| crystal | space group | functional | separation of the two highest valence bands in the VBM spin channel [eV] |
|---|---|---|---|
| TlOs(SiO4)2 | P-3 | ML-DFT (r2SCAN) | 0.112 |
| Na2BaCu2Mo3O12 | I41/acd | ML-DFT (r2SCAN) | 0.000 |
| Cu6VNbSe8 | F-43m | ML-DFT (r2SCAN) | 0.008 |
| RbKUCl6 | P-31c | ML-r2SCAN+U+rVV10 | 0.000 |
| Zn2CoAlO5 | P1 | ML-r2SCAN+U | 0.040 |
| RuBa2O7F | Cmmm | ML-DFT (r2SCAN) | 0.108 |
| Rb2YPuSe4 | P2/m | ML-r2SCAN+rVV10 | 0.173 |
| Rb2Ni2UTe4 | P-1 | ML-r2SCAN+rVV10 | 0.111 |
| Li4BVSe2O12 | I4_1md | ML-r2SCAN+U | 0.005 |
| Li6CuF8 | I4/mmm | ML-DFT (r2SCAN) | 1.076 |
| BaCaMnF6 | Imma | ML-r2SCAN+U | 0.098 |
| Co2Si(P2O7)2 | C2/c | ML-r2SCAN+U | 0.006 |
| RbNi3Ag4As3F10 | Cmce | ML-DFT (r2SCAN) | 0.015 |
| V7(KO4)6 | P-1 | ML-r2SCAN+U | 0.080 |
| Rb3Na6U3CrBr20 | R3 | ML-r2SCAN+U+rVV10 | 0.007 |
| CuV3(AsO4)4 | Pm | ML-r2SCAN+U | 0.146 |
| Cs2RuO3 | P-62c | ML-r2SCAN+rVV10 | 0.000 |
| Np2O3F4 | P-1 | ML-r2SCAN+rVV10 | 0.020 |
| V6O11Ga | Pm | ML-r2SCAN+U | 0.041 |
| CsCuPdF5 | Pnma | ML-DFT (r2SCAN) | 0.010 |
| Ac2MgMnO6 | C2/m | ML-r2SCAN+U | 0.020 |
| SrCoWO6 | P312 | ML-r2SCAN+U | 0.083 |
| Y11CuW12O48 | P1 | ML-r2SCAN+U | 0.069 |
| C2H20CuLi2N6O22W6 | P-1 | ML-r2SCAN+rVV10 | 0.624 |
| CsNbV2O8 | P2_1/m | ML-DFT (r2SCAN) | 0.005 |
| RbBaRuO4 | P2_1/m | ML-r2SCAN+U | 0.004 |
| CsBaVS4 | P2_1/m | ML-r2SCAN+rVV10 | 0.013 |
| AlCr2BS6 | P-1 | ML-DFT (r2SCAN) | 0.055 |
| Sm2MnCuAs4O16 | Pm | ML-r2SCAN+U | 0.228 |
| Tl2MnGeCl6 | P-1 | ML-r2SCAN+U+rVV10 | 0.312 |
| PbMnCl4 | R-3m | ML-r2SCAN+U+rVV10 | 0.065 |
| Na2CuO2 | Immm | ML-DFT (r2SCAN) | 0.681 |